Machine-learning estimates, not calculations

Task: estimate the ML-estimated HSE06 result for the nearest-neighbour pair of Lu substituting for Hf and the K_i defect in monoclinic HfO2 (space group P21/c).
Answer: energy lowering upon pairing, Lu_Hf(-1) + K_i(+1) → Lu_Hf–K_i(0) 0.35 eV